# Properties predicted by machine learning for real and hypothetical materials (not calculations)

1L α-In2Se3 (tetrahedral In down)/WSi2 (110) interface / ML-r²SCAN+rVV10 / unrelaxed work of separation 1.67 J/m²
1L ZrNCl/Ta (110) interface / ML-r²SCAN+rVV10 / unrelaxed work of separation 0.57 J/m²